Surrogate-model predictions for possibly hypothetical materials (not simulated directly).

[ML-r²SCAN on a learned potential's paths] Ba4Ti4O11 (P4/mmm), O migration by the interstitial mechanism, path: the easiest: migration barrier = 0.70 eV
[ML-r²SCAN on a learned potential's paths] Fe3CuN (Pm-3m), N migration by the interstitial mechanism, path: the easiest: migration barrier = 1.35 eV